Estimates, from a fitted model

Columns: ML-estimated Debye temperature [kelvins]; ML-estimated thermal conductivity [W m⁻¹ K⁻¹]; ML-estimated formation enthalpy [eV/atom]; ML-estimated compression modulus [GPa]
GdMgPt4 = 250, 12.9, -0.87, 171
EuSn = 200, 8.3, -0.81, 39.1
MgCoBr4 = 170, 1.66, -1.19, 17.1
TaPdLa5 = 140, 0.68, -0.23, 38.9
Ti3Al0.42Ga0.58 = 460, 7.1, -0.31, 111
LaFePO0.91F0.09 = 360, 3.49, -2.14, 98
CoGe4La = 330, 16.8, -0.52, 96
TmOSi = 420, 5.1, -2.43, 116
Sm2C2O7 = 420, 1.53, -2.78, 106
Rh15Br2O15 = 350, 4.92, -0.74, 201
Ho5Sb3S = 230, 3.75, -1.38, 80
Fe0.8Ba0.2S = 280, 1.58, -0.95, 49.9
BaCuSb = 250, 2.58, -0.75, 49.1
SrMgCu = 230, 42.5, -0.08, 31.0
Mo5Si2.05P0.95 = 450, 15.1, -0.43, 249
FePdPt2 = 280, 43.4, -0.22, 226